Estimates only: a machine-learned model predicted what each named method would give, and no value below is a calculation or measurement. Some random noise has been added.

What does ML-predicted HSE06 give for the pairing energy for neutral defects (energy cost of separating the pair) of a defect pair of vanadium at the aluminum position and the scandium interstitial in rhombohedral perovskite LaAlO3? about 1.5 eV.
The entry for the Li interstitial at the interface of SiGe(001) with an overlayer of C₄₉-TiSi₂ (remark: an idealized interface) records the ML-predicted r2SCAN energy of segregation (dopant at the optimal interface site minus dopant in the semiconductor) as -1.0 eV.
With the ML-predicted r²SCAN+rVV10 functional, the work of separation (relaxed, with the impurity staying on whichever surface gives the lower energy) for an interface holding a sheet density of 4.3e14 H atoms per cm² between Ag(111) and GeO₂(101) (rutile type) (remark: this method failed a lab check: a work of adhesion's change between two substrates) works out to 0.9 J/m2.
According to ML-predicted HSE06, the E_bind (positive = bound) for neutral pair from neutral constituents for a Sc–Zn defect pair (Sc_Si–Zn_Si) in diamond cubic Si equals 1.50 eV.
System: Nb(110) on anti-CdI2-structured Ta₂C(0001) with a sheet density of 1.2e15 O atoms per cm² between them (remark: not checked against measurements); functional: ML-predicted r2SCAN; impurity-modified work of separation: 2.04 J/m2.
Method: ML-predicted HSE06; property: interstitial-to-cluster binding energy; structure: diamond-cubic Ge (Fd-3m) containing the Zr_i defect attached to the vacancy-centred C3V cluster (remark: all defects neutral); value: about 6.16 eV.
Our ML-predicted r2SCAN estimate of the work of separation for molybdenum disilicide-structured MoSi₂(001) coated with Pb(111), with Mg impurities at 1.1e15 cm⁻² at the boundary (remark: not checked against measurements) is 1.2 J/m2.
Turning to the Nb(Ga)–Au(i) complex in 3C-GaP, the ML-predicted HSE06 binding energy of the complex (neutral pair from neutral constituents, > 0 is attractive) amounts to 1.9 eV.
Checked the ML-predicted HSE06 binding energy E$_{b}$ (neutral defects, positive means attraction) for a defect pair of a substitutional Ga impurity and an interstitial Ag atom in diamond-cubic Ge and got about 1.1 eV.
The ML-predicted HSE06 number for the pairwise binding energy of substitutional La on the Mo site in the first coordination shell of one Au atom adsorbed on the sheet in 1L-MoSe₂ (remark: all defects neutral) is 1.1 eV.
Next is zirconium at an interstitial site adjacent to selenium-site fluorine in 2H-tungsten(IV) selenide, where ML-predicted HSE06 puts the binding energy (positive if they attract) (between neutral defects) at 2.39 eV.
As for Pd at an interstitial site paired with vanadium at an interstitial site in alpha-quartz silicon dioxide (P3_221), the binding energy (positive if they attract) (between neutral defects) with ML-predicted HSE06 comes out at 1.78 eV.
Property: binding energy (positive if they attract) (between neutral defects); system: Sn at a substitutional site paired with Ag at a substitutional site in diamond-cubic germanium (Fd3̄m); ML-predicted HSE06 value: 0.2 eV.
According to ML-predicted r2SCAN, the segregation energy for a substitutional N atom in the interfacial region of Al (fcc)/Si(111) (remark: an idealized interface) equals -1.6 eV.
Applied to an interface between Y₂O₃ and Si(001) containing an extra B atom between lattice sites (remark: an idealized interface; a learned potential made the glass), ML-predicted r2SCAN gives the segregation energy (final minus initial energy as the dopant leaves the semiconductor interior for the best interface site) as about -2.0 eV.
The binding energy (positive if they attract) (between neutral defects) that ML-predicted HSE06 assigns to Fe_Ge–Cl_i in Ge (germanium) is 0.8 eV.
In ML-predicted r2SCAN, the segregation energy (minimum dopant energy over interface sites minus its energy within the semiconductor) associated with substitutional As at the buried interface of Ti-covered Ge(001) (remark: an idealized interface) is about -2.2 eV.
